ML-r²SCAN on a learned potential's paths gives migration of the strontium vacancy in AuSrBa2 (Cmcm) (path: the easiest) an activation energy for migration of 0.81 eV.
ML-r²SCAN on a learned potential's paths gives palladium diffusing interstitially in PdBaSb (I41md) (path: the easiest) an activation energy for migration of 0.44 eV.
ML-r²SCAN on a learned potential's paths gives migration of the barium vacancy in BaGe4O9 (barium tetragermanate) (P321) (ion charge: 2, path: the easiest) an activation energy for migration of 1.16 eV.
ML-r²SCAN on a learned potential's paths predicts that migration of the copper vacancy in ScCuS2 (P63mc) (ion charge: 1, path: the easiest) has an activation energy for migration of 0.90 eV.
ML-HSE06 on a learned potential's paths predicts that migration of the copper vacancy in SnCu4TiO8 (I4/mmm) (ion charge: 2, path: the easiest) has an activation energy for migration of 1.10 eV.
ML-r²SCAN on a learned potential's paths gives Mn migration by the vacancy mechanism in CaMg2MnS4 (I4/mmm) (charge: 1, path: the easiest) an activation energy for migration of 1.11 eV.
ML-r²SCAN on a learned potential's paths gives tellurium diffusing interstitially in Te (tellurium) (Fm-3m) (path: the easiest) an activation energy for migration of 0.01 eV.
ML-r²SCAN on a learned potential's paths gives N migration by the vacancy mechanism in Ac2Hf2N3 (C2/m) (path: the easiest) an activation energy for migration of 2.32 eV.
ML-r²SCAN+rVV10 on a learned potential's paths predicts that Ag migration by the vacancy mechanism in AgSb6O3NH2Cl2 (P-1) (charge: 1, path: the easiest) has an activation energy for migration of 0.59 eV.
ML-HSE06 on a learned potential's paths gives migration of the barium vacancy in Ba2SnO4 (barium orthostannate) (Cmce) (ion charge: 2, path: the easiest) an activation energy for migration of 1.36 eV.
ML-r²SCAN on a learned potential's paths gives Ba migration by the vacancy mechanism in Ba3Zn2Ga2Cu2 (Pmm2) (path: the easiest) an activation energy for migration of 0.52 eV.
ML-r²SCAN on a learned potential's paths gives boron diffusing interstitially in TaHo3B7 (Cmcm) (path: the easiest) an activation energy for migration of 0.30 eV.
ML-HSE06 on a learned potential's paths gives Sr migration by the interstitial mechanism in Sr3Te2O7 (I4/mmm) (charge: 2, path: the easiest) an activation energy for migration of 0.90 eV.
ML-r²SCAN+rVV10 on a learned potential's paths gives migration of the bromine vacancy in Hg5TlBr11 (C2/m) (ion charge: -1, path: the easiest) an activation energy for migration of 0.71 eV.
ML-r²SCAN on a learned potential's paths gives migration of the oxygen vacancy in RuHf7O16 (Fm-3m) (ion charge: -2, path: the easiest) an activation energy for migration of 0.76 eV.
ML-r²SCAN on a learned potential's paths predicts that migration of the gallium vacancy in GaPtZr (P-62m) (path: the easiest) has an activation energy for migration of 1.29 eV.
ML-r²SCAN on a learned potential's paths predicts that migration of the hafnium vacancy in Hf5Si3 (Cmmm) (path: the easiest) has an activation energy for migration of 1.83 eV.
ML-r²SCAN on a learned potential's paths gives silicon diffusing interstitially in Dy5Si2BO13 (P21/m) (ion charge: 2, path: the easiest) an activation energy for migration of 1.28 eV.
ML-HSE06 on a learned potential's paths gives migration of the oxygen vacancy in Ti3ThO8 (P-1) (ion charge: -2, path: the easiest) an activation energy for migration of 0.61 eV.
ML-r²SCAN on a learned potential's paths gives migration of the niobium vacancy in Nb3Si (Pm-3n) (path: the easiest) an activation energy for migration of 0.57 eV.
ML-r²SCAN on a learned potential's paths predicts that migration of the oxygen vacancy in Ir2CrV8O8 (Cmc21) (path: the easiest) has an activation energy for migration of 1.81 eV.
ML-HSE06 on a learned potential's paths predicts that migration of the oxygen vacancy in ZnO2 (zinc peroxide) (P-3m1) (ion charge: -2, path: the easiest) has an activation energy for migration of 1.11 eV.
ML-HSE06 on a learned potential's paths gives selenium diffusing interstitially in ZrH2Se (R3m) (path: the easiest) an activation energy for migration of 0.72 eV.
ML-r²SCAN on a learned potential's paths gives yttrium diffusing interstitially in Fe2YSi2B (R3m) (path: the easiest) an activation energy for migration of 1.41 eV.
ML-r²SCAN+U on a learned potential's paths predicts that migration of the cadmium vacancy in CdMo2O10P2 (Fdd2) (ion charge: 2, path: the easiest) has an activation energy for migration of 2.45 eV.
ML-r²SCAN on a learned potential's paths predicts that oxygen diffusing interstitially in PtNiO2 (I4122) (path: the easiest) has an activation energy for migration of 1.04 eV.
ML-r²SCAN on a learned potential's paths predicts that migration of the copper vacancy in Cu3La (P21/m) (path: the easiest) has an activation energy for migration of 0.58 eV.
ML-r²SCAN on a learned potential's paths predicts that palladium diffusing interstitially in Pd3Ac2Ba3 (P-6) (path: the easiest) has an activation energy for migration of 0.57 eV.
ML-r²SCAN on a learned potential's paths predicts that migration of the germanium vacancy in Al2Ca3Ge3 (Pnma) (path: the easiest) has an activation energy for migration of 1.38 eV.
ML-r²SCAN on a learned potential's paths predicts that nickel diffusing interstitially in Si3Ni3Ge2Se4O25 (P-1) (ion charge: 2, path: the easiest) has an activation energy for migration of 1.73 eV.
ML-r²SCAN+rVV10 on a learned potential's paths predicts that migration of the silver vacancy in AgGaS2 (silver gallium sulfide) (I-42d) (ion charge: 1, path: the easiest) has an activation energy for migration of 0.51 eV.
ML-HSE06 on a learned potential's paths predicts that strontium diffusing interstitially in SrAl2O4 (strontium aluminate) (P6322) (ion charge: 2, path: the easiest) has an activation energy for migration of 1.10 eV.